formula & space group & method & result \\
\hline
F6 K1 Mn1 & P1 & ML-r2SCAN+U shifted to the HSE06 gap & refractive index at 589 nm 1.80 \\
Co8 Cu4 Ge3 La7 Rh1 & P-3 & ML-r²SCAN & imaginary part of the dielectric constant due to interband transitions at 1.25 eV 31.4 \\
Fm-3m RbF(100) on Fm-3m CaO(100) & - & ML-r2SCAN+rVV10 with HSE06 band edges & conduction band offset of RbF with respect to CaO -1.00 eV \\
C16H13BrO2 & P2_1 & ML-r2SCAN+rVV10 & energy separation between the two highest valence bands 0.001 eV \\
Mg2ZnSeS2 & Cmc21 & ML-r²SCAN & phonon free energy at 298 K -4 meV atom⁻¹ \\
MnNiPt3Au & I4mm & ML-r²SCAN & electronic DOS g(E_F) 0.64 per eV per atom \\
Al3 Nd2 O9 Y1 & P6_3cm & ML-r2SCAN+rVV10 & theoretical density 5.53 g/cc \\
As3 Bi1 Fe2 & Pm & ML-r²SCAN & T_CW -350 K \\
CeCuSiO & P4/nmm & ML-r²SCAN & stiffness coefficient c12 54 GPa \\
Au3 Ba1 & R-3m & ML-r²SCAN & root-mean-square Fermi velocity 7.71 ×10⁵ m/s \\
Cu10 Ge1 Lu7 O19 Y1 & P4mm & ML-r2SCANh & average volume per atom 13.8 Å^3/atom \\
Lu3O2SeSCl & P4/nmm & ML-r2SCAN+rVV10 & average volume per atom 17.9 Å^3/atom \\
Cr1 Li2 Te4 & I-42m & ML-r2SCAN+rVV10 & Poisson's coefficient ν 0.358 \\
Be1 Ge1 N4 Ti2 & I-4 & ML-r²SCAN & total magnetic moment per atom 0.000 μ_B/atom \\
Au4 Bi5 Dy3 La1 Na1 & I-43d & ML-r2SCAN+rVV10 shifted to the HSE06 gap & absorption coefficient at 589 nm from direct transitions 71.4 per μm \\
Bi1 Nb1 O4 & I4_1/a & ML-r²SCAN & hole–LO-phonon Fröhlich coupling α_h 3.06 \\